Predictions of a model fitted to DFT for real and hypothetical materials (not simulated directly).

a-SiAlBaOxNy (Si:Al:Ba = 53:40:7, O:N = 94:6) | ML-r2SCAN+rVV10 (remark: a learned potential made the glass) | formation energy per atom (E_form) -2.95 eV per atom
non-crystalline Co74Hf4K22 | ML-r2SCAN meta-GGA (remark: a learned potential made the glass) | formation energy per atom (E_form) 0.19 eV per atom